Surrogate-model predictions

Formula, Space group, Case, Functional, Remark, Result
monoclinic HfO2, P21/c, interstitial Cu next to interstitial N, ML-estimated DFT-HSE06, shallow levels aren't counted, (3+/2+) CTL above the VBM 1.9 eV
alpha-Al2O3, R-3c, Sn on Al's site next to interstitial Ni, ML-DFT-HSE06, -, binding energy for Sn_Al[-] + Ni_i[-] -> (Sn_Al–Ni_i)[2-] (positive if bound) 0.85 eV
β-Si3N4, P63/m, Mg on Si's site next to S on N's site, surrogate DFT-HSE06, shallow levels aren't counted, (-/3-) CTL above the VBM 5.66 eV
hexagonal lanthanum oxide, "P-3m1, trigonal", copper-tungsten pair (CuLa–WLa), ML-estimated DFT-HSE06, -, binding energy for Cu_La[2-] + W_La[+] -> (Cu_La–W_La)[-] (positive if bound) 0.7 eV
alpha-quartz GeO2, P3121, F on O's site next to In on Ge's site, ML-estimated DFT-HSE06, shallow levels aren't counted, (+/0) CTL above the VBM 0.51 eV
C, Fd-3m, P on C's site next to Pd on C's site, ML-DFT-HSE06, -, "binding energy for p-type limit, E_F = E_v (positive if bound) -1.48 eV"
zinc-blende gallium phosphide, -, nitrogen-niobium pair (NP–NbGa), estimated DFT-HSE06, shallow levels aren't counted, (2+/+) CTL above the VBM 0.37 eV
4H-silicon carbide, "P6_3mc, hexagonal", indium-carbon pair (In_Si–C_i), ML-estimated DFT-HSE06, -, binding energy for neutral defects (positive if bound) 2.03 eV